Sr3Ga2O6 in I4/mmm, Si on Ga's site
functional: ML-DD-RSH-CAM
remark: further charges may be stable
(+1/0) CTL above the VBM: 4.1 eV